Machine-learning estimates, not calculations

crystal  space group  system  theory  remark  result
wurtzite ZnO  -  vacancy on the O sublattice in the first coordination shell of one As atom in place of a host Zn atom  surrogate HSE06  shallow levels aren't counted  thermodynamic charge transition level (+3/+2) from the valence band 1.21 eV
C  Fd-3m  Se at a site normally held by C immediately neighbouring an extra N atom between lattice sites  estimated HSE06  shallow levels aren't counted  thermodynamic charge transition level (+1/0) from the valence band 3.79 eV
wurtzite GaN  -  Si replacing a Ga atom paired with Ta replacing a Ga atom  ML-predicted HSE06  shallow levels aren't counted  +3/+2 level relative to the VBM 2.05 eV
rhombohedral LaAlO3  -  interstitial H atom with an extra C atom between lattice sites as its nearest neighbour  surrogate HSE06  shallow levels aren't counted  +1/-1 level, VBM-referenced 3.57 eV
β-Si3N4  -  P on Si's site next to Zr on Si's site  ML-predicted HSE06  shallow levels aren't counted  -1/-2 level relative to the VBM 4.73 eV
3C-SiC  F-43m  1NN complex of Be substituting for C with B occupying one C site  surrogate HSE06  shallow levels aren't counted  transition level above valence band (-1/-2) 1.65 eV
zinc-blende InP  F-43m  first-neighbour pair formed by the N interstitial and the Zn_In substitutional defect  surrogate HSE06  shallow levels aren't counted  0/-1 level relative to the VBM 1.04 eV
zinc-blende BAs  -  titanium atom occupying a boron site next to a V_B vacancy  estimated HSE06  shallow levels aren't counted  transition level above valence band (-1/-2) 1.12 eV
α-CaF2  -  Sc_Ca substitutional defect immediately neighbouring the O_F substitutional defect  ML-HSE06  shallow levels aren't counted  transition level for +2/+1 relative to the VBM 1.65 eV
HfZrO4  Pc  hafnium vacancy beside substitutional germanium on the hafnium sublattice, an ordered alloy  ML-predicted HSE06  shallow levels aren't counted  -4/-6 ionization level above the VBM 4.91 eV
rutile TiO2  -  nearest-neighbour pair of Zr on the Ti sublattice and a single Ni interstitial  ML-HSE06  shallow levels aren't counted  ε(+1/0) − E_V 2.74 eV
β-Ga2O3  C2/m  nearest-neighbour configuration of the Ni_i defect and F substituting for O  ML-predicted HSE06  shallow levels aren't counted  ε(+2/+1) referenced to the valence band edge 2.71 eV
MgO  Fm-3m  Be on Mg's site next to interstitial Cl  surrogate HSE06  shallow levels aren't counted  transition level above valence band (+1/0) 3.13 eV
θ-Al2O3  -  complex of substitutional Fe on the Al site and the Mg-on-Al substitution at nearest-neighbour separation  ML-HSE06  shallow levels aren't counted  thermodynamic charge transition level (+1/0) from the valence band 0.57 eV
wurtzite AlN  P63mc  extra Co atom between lattice sites immediately neighbouring a single Si atom replacing Al  estimated HSE06  shallow levels aren't counted  transition level for +1/0 relative to the VBM 4.38 eV
tetragonal SrTiO3  I4/mcm  molybdenum substituting for titanium beside barium on the strontium site  ML-predicted HSE06  shallow levels aren't counted  +2/+1 thermodynamic level (from VBM) 2.65 eV
wurtzite BeO  P63mc  nearest-neighbour configuration of Ta at a site normally held by Be and Li at a site normally held by Be  estimated HSE06  shallow levels aren't counted  energy of the +2/+1 transition above the valence band top 3.84 eV
CuAu-I ordered InGaAs2  -  Fe on Ga's site next to Sn on Ga's site, an ordered alloy  ML-HSE06  shallow levels aren't counted  +1/0 ionization level above the VBM 0.11 eV
monoclinic ZrO2  P21/c  Sc_Zr-Cl_i complex  estimated HSE06  shallow levels aren't counted  E(+1/0) − E_VBM 0.84 eV
α-quartz SiO2  -  Sc on Si's site next to Sr on Si's site  surrogate HSE06  shallow levels aren't counted  transition level for -2/-3 relative to the VBM 4.63 eV
zinc-blende GaP  F-43m  vacancy of Ga next to interstitial vanadium (V, which isn't a vacancy)  ML-HSE06  shallow levels aren't counted  trap level Et − Ev (0/−) 0.71 eV
2H-MoS2  P63/mmc  one B atom in place of a host Mo atom in the first coordination shell of Ge occupying one Mo site  ML-estimated HSE06  shallow levels aren't counted  ε(0/-1) above the valence band maximum 0.14 eV
cubic ZnTe  -  Sr at a Zn site beside Ga replacing a Zn atom  ML-predicted HSE06  shallow levels aren't counted  transition level above valence band (+1/-1) 2.08 eV
Ge  -  Al substitutional neighboring the vanadium interstitial  ML-predicted HSE06  shallow levels aren't counted  transition level above valence band (+1/0) 0.53 eV